Compound	Space group	Theory	r²SCAN bandgap including SOC [eV]
BiNaOSe	#9	ML-r²SCAN + SOC	1.2
GaLa4NaS8	#82	ML-r²SCAN + SOC	2.4
K4NaI5	R-3m	ML-r²SCAN + SOC	4.3
Ta2Ti2O9	#65	ML-r²SCAN + SOC	2.1